SrYCuTe₃ [Pnma] by ML-r2SCAN+rVV10 => elastic shear modulus 21.1 GPa
Ag₅CuV₂O₈ [P1] by ML-r²SCAN => elastic shear modulus 14.3 GPa
Pd₄NiTe₂S [P2/m] by ML-r2SCAN+rVV10 => elastic shear modulus 24.8 GPa
CaMg3GeN4 [Cm] by ML-r²SCAN => elastic shear modulus 69 GPa
Cs₂Si [P1̄] by ML-r²SCAN => elastic shear modulus 3.65 GPa
Cs₂P₂MnS₅ [Pnma] by ML-r2SCAN+rVV10 => elastic shear modulus 9.2 GPa
BiCoAu [Pnma] by ML-r2SCAN+rVV10 => elastic shear modulus 23.8 GPa
Y₃Pt₈Au [R3m] by ML-r²SCAN => elastic shear modulus 72 GPa
CaMg₂Zn₆ [P6̄m2] by ML-r²SCAN => elastic shear modulus 27.3 GPa
CdIn₂SiAs₄ [I4̄] by ML-r²SCAN => elastic shear modulus 31.5 GPa
Ca3GaMn4 [P4/mmm] by ML-r²SCAN => elastic shear modulus 25.9 GPa
CdGa₂GeAs₄ [I4̄2m] by ML-r²SCAN => elastic shear modulus 38.6 GPa